According to ML-DFT (r2SCAN), Sc₆Y₂₁Li₉Ge₆Te₄S₂₆ [P4̄m2, tetragonal] has an RMS Fermi velocity of 5.3 ×10⁵ m/s.

At the ML-DFT (r2SCAN) level, La5Ru3Pd2 [I213] shows an RMS Fermi velocity of 2.6 ×10⁵ m/s.

At the ML-DFT (r2SCAN) level, Sr2Ni4GeSi [P-3m1] shows an RMS Fermi velocity of 6.1 ×10⁵ m/s.

At the ML-DFT (r2SCAN) level, ScY₅ [Cmmm, orthorhombic] shows an RMS Fermi velocity of 2.6 ×10⁵ m/s.